Surrogate-model predictions for real and hypothetical materials (not first-principles results)

crystal & symmetry & functional & hole effective mass along c [mₑ] \\
\hline
K2Os3O8 & C2/m & ML-r2SCAN & 2.54 \\
RaScO(AsO$_4$) & C2/c & ML-r2SCAN & 0.50 \\
Li$_2$CdSe$_3$ & P$\bar{1}$ & ML-r2SCAN+rVV10 & 0.68 \\
BrF$_3$ & Pnma & ML-r2SCAN+rVV10 & 3.4 \\
Rb6ZnS4 & P63mc & ML-r2SCAN+rVV10 & 3.2 \\
Rb$_2$MnRhBr$_6$ & P$\bar{3}$m1 & ML-r2SCAN+rVV10 & 2.95 \\
MgZnGaCN & P$\bar{3}$m1 & ML-r2SCAN & 3.7 \\
Mg2GaTiSe5 & Cmc21 & ML-r2SCAN+rVV10 & 9.0 \\
Tl$_3$SbS$_4$ & Pnma & ML-r2SCAN+rVV10 & 1.63 \\
CsTbHgTe$_3$ & Cmcm & ML-r2SCAN+rVV10 & 0.97 \\
Rb$_5$S$_3$ & I4/m & ML-r2SCAN+rVV10 & 3.5 \\
Li$_2$MgF$_4$ & P4$_1$22 & ML-r2SCAN & 11.0 \\
GaSnTaO$_6$ & P$\bar{3}$1c & ML-r2SCAN & 1.31 \\
AcAuZnP$_2$ & P3m1 & ML-r2SCAN & 0.61 \\
Cs$_2$NaAgO$_2$ & Pnnm & ML-r2SCAN+rVV10 & 5.3 \\
C$_{13}$H$_8$N$_3$O$_7$Re & P$\bar{1}$ & ML-r2SCAN+rVV10 & 7.6 \\
FrRb$_3$Na$_2$As$_2$ & P3m1 & ML-r2SCAN+rVV10 & 4.8 \\
CsKLuAlF$_8$ & P4mm & ML-r2SCAN+rVV10 & 21.1 \\
NaDyTe2 & R-3m & ML-r2SCAN+rVV10 & 1.74 \\
Na$_5$TbW$_4$O$_{16}$ & I4$_1$/a & ML-r2SCAN & 13.7 \\
Li$_{13}$La$_3$Sc$_2$As$_2$Se$_{17}$ & P$\bar{1}$ & ML-r2SCAN & 1.51 \\
Sr2YbTaO6 & P41212 & ML-r2SCAN & 9.9 \\
Na$_2$Mg$_3$SnP$_4$ & Cm & ML-r2SCAN & 1.08 \\
MgCo$_2$F$_6$ & P4$_2$/mnm & ML-r2SCAN+U & 17.4 \\
CsLi$_2$PO$_4$ & I$\bar{4}$2m & ML-r2SCAN & 5.1 \\
CsCdPuS$_3$ & Cmce & ML-r2SCAN+rVV10 & 3.9 \\
Rb$_4$MnSbCl$_{12}$ & P4/mmm & ML-r2SCAN+U+rVV10 & 2.76 \\
Zn5As3Se2 & P21 & ML-r2SCAN+rVV10 & 0.84 \\
Sr$_3$ScSb$_3$ & P2$_1$/c & ML-r2SCAN+rVV10 & 1.08 \\
AgAsO$_2$F$_2$ & Pnma & ML-r2SCAN & 9.6 \\
KYCdCl$_6$ & P$\bar{3}$1c & ML-r2SCAN+rVV10 & 12.9 \\
La3CuSi2Ag4S11 & Pna21 & ML-r2SCAN & 3.0 \\